# Machine-learning estimates for known or invented materials

ML-r2SCAN+U run on Fe3BiMoSe3O16 (space group No. 11) finished: electron effective mass = 11 m₀
ML-r²SCAN run on GeSi4S6 (space group No. 216) finished: electron effective mass = 0.7 m₀
ML-r2SCAN+rVV10 run on K5OBr2F (space group No. 71) finished: electron effective mass = 0.5 m₀
ML-r2SCAN+rVV10 run on HfSeS (space group No. 156) finished: electron effective mass = 0.6 m₀
ML-r2SCAN+U run on Ni3HfO5 (space group No. 11) finished: electron effective mass = 4 m₀
ML-r2SCAN+rVV10 run on Hf2Se9 (space group No. 2) finished: electron effective mass = 0.6 m₀
ML-r2SCAN+rVV10 run on Zn2Ge2As3P (space group C2) finished: electron effective mass = 0.10 m₀
ML-r2SCAN+rVV10 run on C10H28Cl2N2O2Se2 (space group No. 2) finished: electron effective mass = 3 m₀
ML-r²SCAN run on BaTiIrO6 (space group No. 149) finished: electron effective mass = 5 m₀
ML-r2SCAN+rVV10 run on La4Ag4Se7S (space group No. 19) finished: electron effective mass = 1.0 m₀
ML-r2SCAN+rVV10 run on CsCaKBr4 (space group No. 11) finished: electron effective mass = 0.4 m₀
ML-r²SCAN run on Sr4HfTi3O12 (space group No. 107) finished: electron effective mass = 0.7 m₀
ML-r²SCAN run on Sr4Sm2Cu2O9 (space group No. 118) finished: electron effective mass = 2.1 m₀
ML-r2SCAN+rVV10 run on BaZnSn2F8 (space group No. 2) finished: electron effective mass = 0.9 m₀
ML-r²SCAN run on ordered Cd0.75Zn0.25S (space group No. 8) finished: electron effective mass = 0.17 m₀
ML-r2SCAN+rVV10 run on P4S4 (space group No. 15) finished: electron effective mass = 1.2 m₀
ML-r2SCAN+U run on NiNb2O6 (space group No. 150) finished: electron effective mass = 2.5 m₀
ML-r2SCAN+rVV10 run on SbAsTe3 (space group No. 12) finished: electron effective mass = 0.16 m₀
ML-r2SCAN+rVV10 run on Rb2LiBiAs2 (space group No. 72) finished: electron effective mass = 0.6 m₀
ML-r2SCAN+rVV10 run on Cs3SnTe3 (space group No. 12) finished: electron effective mass = 0.7 m₀
ML-r2SCAN+rVV10 run on Na2CuBr4 (space group No. 123) finished: electron effective mass = 9 m₀
ML-HSE06 with spin-orbit coupling where it matters, over all directions run on BeSiN2 (space group No. 12) finished: electron effective mass = 0.5 m₀
ML-r2SCAN, over all directions run on Fr2AsP2 (space group No. 70) finished: electron effective mass = 0.8 m₀
ML-r2SCAN+rVV10 run on Ce2Ag5CdTe6 (space group No. 1) finished: electron effective mass = 6 m₀